Mg5SeS4 (I4/mmm)
functional: ML-r2SCAN+rVV10
electron band mass: 0.4 m₀

BaSrLaTaO6 (F-43m)
functional: ML-r²SCAN
electron band mass: 0.8 m₀